Values estimated by a neural network for materials that may not exist

Crystal, Space group, Method, Largest site-resolved magnetic moment [μB]
Li2Mn6SiNi11, No. 36, ML-r²SCAN, 3.70
Gd4N2Se3, No. 12, ML-r²SCAN, 7.0
YCoCu2W3O14, Cmmm, ML-r2SCAN+U, 2.58
LiCoBrClF, No. 2, ML-r2SCAN+U, 2.57
CdFeSiO4, No. 146, ML-r2SCAN+U, 3.41
MgVZn2Cd2Cl8, P4122, ML-r²SCAN, 2.54
Fe11Ge5O24, No. 1, ML-r2SCAN+U, 4.0
TaCoSi2, No. 71, ML-PBEsol, 0.204
Sn2CoPt, Fm-3m, ML-r²SCAN, 1.58
MnPdRuIn, No. 119, ML-r²SCAN, 4.0
Sr3Cu3Bi4O12, I4/mcm, ML-r2SCAN+U, 0.59
CrHf3S6, No. 148, ML-r²SCAN, 3.46